Calculated results with some random noise added

Task: estimate the approximate hybrid DFT (HSE06) result for the hydrogen-vacancy pair (Hᵢ–V_Si) in 4H-SiC (remark: v_Si–H_i can rearrange into a lower defect).
Answer: E(0/1-) - E_VBM 0.94 eV

Q: What does approximate hybrid DFT (HSE06) give for the lanthanum-germanium pair (La_Al–Ge_Al) in alpha-Al₂O₃ (R-3c, no. 167)?
A: The pair binding energy (isolated defects minus complex) for Ge_Al¹⁻ + La_Al⁰ ⇌ (Ge_Al-La_Al)¹⁻ is 0.52 eV.

Q: What does approximate hybrid DFT (HSE06) give for the copper-scandium pair (Cuᵢ–Sc_Hf) in m-HfO₂?
A: The pair binding energy (isolated defects minus complex) for neutral pair from neutral constituents is 4.77 eV.

Q: What does approximate hybrid DFT (HSE06) give for the phosphorus-lithium pair (P_N–Li_Ga) in wurtzite GaN (remark: Li_Ga–P_N can rearrange into a lower defect)?
A: The pair binding energy (isolated defects minus complex) for neutral pair from neutral constituents is 1.66 eV.

Q: What does approximate hybrid DFT (HSE06) give for C on O's site next to W on Hf's site in HfZrO4 (Pc) (an ordered alloy)?
A: The E(0/1-) - E_VBM is 4.36 eV.

Q: What does approximate hybrid DFT (HSE06) give for C on O's site next to F on O's site in alpha-quartz SiO2 (P3221) (remark: C_O–F_O(0) has rearranged away from the named sites; the host may rearrange around F_O(0))?
A: The pair binding energy (isolated defects minus complex) for neutral pair from neutral constituents is 4.8 eV.